Estimated by a model fitted to DFT

Within ML-predicted HSE06, Si at a site normally held by O adjacent to one Al atom in place of a host Hf atom in monoclinic HfO2 (space group P21/c) is found to have a fixed-charge binding energy for Al_Hf(-1) + Si_O(+4) → Al_Hf–Si_O(+3) of 3.46 eV.